amorphous Fe61B25Cr7Mo7 by ML-DFT (r2SCAN) (remark: a learned potential made the glass) → formation energy 0.06 eV/atom
amorphous Hf$_{0.85}$Te$_{0.15}$O$_{1.56}$N$_{0.3}$ by ML-r2SCAN+rVV10 (remark: a learned potential made the glass) → formation energy -3.08 eV/atom